1. KMnScTe3 in Cmcm, #63: ML-r2SCAN εs 14
2. ZnBe3Se4 in P3m1, #156: ML-r²SCAN and r²SCAN+rVV10 εs 8
3. CsNiHfS3 in P-1, #2: ML-r2SCAN εs 15
4. Pb2ZrO4 in P42/mbc, #135: ML-r2SCAN εs 19
5. Hf3V6Pt2O24 in I-4, #82: ML-r²SCAN+U and HSE06 εs 17
6. Mg2(PO4)Cl in Pna21: ML-r²SCAN+U and HSE06 εs 7
7. RhTaO4 in I41md, #109: ML-r2SCAN εs 25
8. MgGa4S7 in P1, #1: ML-HSEsol εs 8
9. Cs3GaS3 in P21/c, #14: ML-r2SCAN εs 9
10. Mg2HgTe3 in Cc, #9: ML-HSEsol εs 10
11. Cs6CaS4 in P63mc, #186: ML-r²SCAN and r²SCAN+rVV10 εs 8
12. LaTaO4 in P-31m, #162: ML-r2SCAN εs 21